Estimates for ideal, clean interfaces

When P6222 TaGe2(10-11) on Pnnm NiSb2(010) is calculated with estimated r2SCAN+rVV10, the work of separation is 1.82 J/m².